# A fitted model's guesses for real and hypothetical materials (not simulated directly)

At the ML-r2SCAN+rVV10 level, ZrF5 (space group I4/m) shows an orientation-averaged linear expansion coefficient α(300 K) of 21.0 10⁻⁶/K.

According to ML-r2SCAN, Cd3BeTe4 (space group I-42m) has an orientation-averaged linear expansion coefficient α(300 K) of 7.3 10⁻⁶/K.

At the ML-r2SCAN, quasi-harmonic to first order level, Heusler Fe2TiSi shows a mean linear thermal expansion coefficient at 300 K from r2SCAN of 6.3 10⁻⁶/K.

At the ML-r2SCAN level, ZnSi2Ag4HgSe8 (space group P4/mmm) shows an orientation-averaged linear expansion coefficient α(300 K) of 11.4 10⁻⁶/K.

At the ML-r2SCAN, quasi-harmonic to first order level, Pb7In16TiO40 (space group Fmm2) shows a mean linear thermal expansion coefficient at 300 K from r2SCAN of 6.6 10⁻⁶/K.

At the ML-r2SCAN+rVV10, quasi-harmonic to first order level, As2Te3 (space group R-3m) shows a mean linear thermal expansion coefficient at 300 K from r2SCAN of 19.2 10⁻⁶/K.

According to ML-r2SCAN, quasi-harmonic to first order, YCr3Al9 (space group R32) has a mean linear thermal expansion coefficient at 300 K from r2SCAN of 12.4 10⁻⁶/K.

According to ML-r2SCAN, quasi-harmonic to first order, V6CN2 (space group P-31m) has a mean linear thermal expansion coefficient at 300 K from r2SCAN of 5.6 10⁻⁶/K.

According to ML-r2SCAN+rVV10, quasi-harmonic to first order, wurtzite-stannite Cu2CdSiS4 has a mean linear thermal expansion coefficient at 300 K from r2SCAN of 9.0 10⁻⁶/K.

According to ML-r2SCAN, quasi-harmonic to first order, RaNi15O16 (space group Cmmm) has a mean linear thermal expansion coefficient at 300 K from r2SCAN of 10.3 10⁻⁶/K.

At the ML-r2SCAN, quasi-harmonic to first order level, Ba3(SbO4)2 (space group R-3m) shows a mean linear thermal expansion coefficient at 300 K from r2SCAN of 15.8 10⁻⁶/K.

At the ML-r2SCAN, quasi-harmonic to first order level, MgGe3P2Rh2 (space group I4/mmm) shows a mean linear thermal expansion coefficient at 300 K from r2SCAN of 11.3 10⁻⁶/K.

According to ML-r2SCAN+rVV10, quasi-harmonic to first order, AgCrHfS4 (space group P2) has a mean linear thermal expansion coefficient at 300 K from r2SCAN of 11.3 10⁻⁶/K.

According to ML-r2SCAN, Zr2C (space group P-3m1) has an orientation-averaged linear expansion coefficient α(300 K) of 5.7 10⁻⁶/K.

At the ML-r2SCAN, quasi-harmonic to first order level, Rb8Ba6Lu6SnTe7O42 (space group R-3) shows a mean linear thermal expansion coefficient at 300 K from r2SCAN of 8.5 10⁻⁶/K.

At the ML-r2SCAN, quasi-harmonic to first order level, Li8Ho6Mg2Ga6Sn9 (space group P4mm) shows a mean linear thermal expansion coefficient at 300 K from r2SCAN of 17.1 10⁻⁶/K.

At the ML-r2SCAN+U level, Na2Sr5Cr4O19 (space group Pc) shows an orientation-averaged linear expansion coefficient α(300 K) of 17.6 10⁻⁶/K.

At the ML-r2SCAN, quasi-harmonic to first order level, La4CoPt3 (space group Pmm2) shows a mean linear thermal expansion coefficient at 300 K from r2SCAN of 10.8 10⁻⁶/K.

At the ML-r2SCAN, quasi-harmonic to first order level, Ba4CoCu6NiO14 (space group Pmmm) shows a mean linear thermal expansion coefficient at 300 K from r2SCAN of 13.1 10⁻⁶/K.

According to ML-r2SCAN, pyrite-type MgO2 has an orientation-averaged linear expansion coefficient α(300 K) of 8.7 10⁻⁶/K.

According to ML-r2SCAN, quasi-harmonic to first order, PtCo (space group Fd-3m) has a mean linear thermal expansion coefficient at 300 K from r2SCAN of 10.9 10⁻⁶/K.

At the ML-r2SCAN, quasi-harmonic to first order level, Er(ClO4)3 (space group P6_3/m) shows a mean linear thermal expansion coefficient at 300 K from r2SCAN of 20.7 10⁻⁶/K.

At the ML-r2SCAN, quasi-harmonic to first order level, In16Fe2Si3C2 (space group P-42m) shows a mean linear thermal expansion coefficient at 300 K from r2SCAN of 14.9 10⁻⁶/K.

According to ML-r2SCAN, MnNbAl4RhW (space group I-4m2) has an orientation-averaged linear expansion coefficient α(300 K) of 8.1 10⁻⁶/K.